Calculated results with some random noise added

1. monoclinic zirconium(IV) oxide (P2<sub>1</sub>/c), (H<sub>i</sub>–Va<sub>Zr</sub>) defect complex: approximate HSE06 (remark: the host may rearrange around v_Zr–H_i(+1); the host may rearrange around v_Zr–H_i(0)) donor level (+/0) above E<sub>v</sub> 1.16 eV
2. baddeleyite-type hafnium(IV) oxide, (Al<sub>Hf</sub>–Al<sub>Hf</sub>) defect complex: approximate HSE06 transition level (0/2−) above E<sub>v</sub> 1.42 eV
3. disilicon dinitride oxide (Si<sub>2</sub>N<sub>2</sub>O) (Cmc2<sub>1</sub>), (H<sub>i</sub>–Va<sub>O</sub>) defect complex: approximate HSE06 (remark: v_O–H_i(+3) is lower with its parts further apart; the atom fills the vacancy) transition level (3+/+) above E<sub>v</sub> -0.16 eV
4. bixbyite diindium trioxide, (Zr<sub>In</sub>–C<sub>O</sub>) defect complex: approximate HSE06 (remark: the host may rearrange around C_O–Zr_In(+5); C_O–Zr_In(+5) may not be converged; C_O–Zr_In(+2) has rearranged away from the named sites) transition level (5+/2+) above E<sub>v</sub> 2.24 eV
5. wurtzite AlN (P63mc), B on Al's site next to Mg on Al's site: approximate HSE06 acceptor level (0/−) above E<sub>v</sub> 0.78 eV
6. cubic scandium sesquioxide (Ia-3), H<sub>i</sub>: approximate HSE06 transition level (+/−) above E<sub>v</sub> 3.97 eV
7. gallium mononitride (GaN), (S<sub>N</sub>–Li<sub>Ga</sub>) defect complex: approximate HSE06 acceptor level (0/−) above E<sub>v</sub> 0.68 eV
8. zinc-blende GaAs (F-43m), Ga on As's site next to interstitial H: approximate HSE06 donor level (+/0) above E<sub>v</sub> -0.3 eV
9. α-quartz silicon(IV) oxide, (Mg<sub>Si</sub>–F<sub>O</sub>) defect complex: approximate HSE06 (remark: the host may rearrange around F_O–Mg_Si(+1)) donor level (+/0) above E<sub>v</sub> 1.55 eV
10. indium monophosphide (InP), (Zn<sub>In</sub>–C<sub>P</sub>) defect complex: approximate HSE06 (remark: C_P–Zn_In(+2) can rearrange into a lower defect; the host may rearrange around C_P–Zn_In(+2)) transition level (2+/−) above E<sub>v</sub> 0.35 eV
11. α-quartz germanium(IV) oxide (P3<sub>1</sub>21), (Va<sub>Ge</sub>–P<sub>Ge</sub>) defect complex: approximate HSE06 (remark: P_Ge–v_Ge(-3) may not be converged; P_Ge–v_Ge can rearrange into a lower defect) transition level (−/3−) above E<sub>v</sub> 4.74 eV
12. theta-aluminum(III) oxide, Va<sub>Al</sub>: approximate HSE06 (remark: the host may rearrange around v_Al(+1)) donor level (+/0) above E<sub>v</sub> 1.27 eV